Every entry in this file is a machine-learned estimate of what the listed functional would return, not a calculated or measured result. Some random noise has been added.

For the pair binding energy (neutral charge states, negative if unbound) of one Sc atom in place of a host In atom in the first coordination shell of an extra Nb atom between lattice sites in In2O3, ML-estimated HSE06 yields 0.43 eV.
The ML-estimated HSE06 data give the pair stabilization energy (energy saved by combining two neutral defects into a neutral complex) for the first-neighbour pair formed by interstitial S and the Cu interstitial in AlAs as 1.2 eV.
With ML-estimated r2SCAN+rVV10, the relaxed work of separation (cost per unit area of detaching the film, with the impurity on the more favourable face) for the Au(111)/TaSi2(10-11) (C40 structure) stack with S at an areal density of 4.5 nm^-2 between the layers (remark: this method has passed no lab check, and failed one on pairs that react) is 0.8 J/m².
The minimum segregation energy (interface minus semiconductor interior, at the most favourable site) obtained with ML-estimated r2SCAN for interstitial Ti at the interface that Si(111) forms with Zr2Si (remark: an idealized interface) is -2.2 eV.
Within ML-estimated HSE06, the complex binding energy (sum of the two neutral formation energies minus that of the neutral pair) for the first-neighbour pair formed by one Hf atom in place of a host Ge atom and the Na interstitial in germanium comes to about 0.9 eV.
Entry for an interstitial Fe atom in the interfacial region of Pb/Si(111) (remark: an idealized interface): ML-estimated r2SCAN interface segregation energy (lowest-energy interface site minus semiconductor bulk site) = -0.9 eV.
We consider HfSn (relaxed from COD 2310242) on SiGe(110) with S occupying one Si site at the interface (remark: an idealized interface), for which the ML-estimated r2SCAN dopant segregation energy is -3.6 eV.
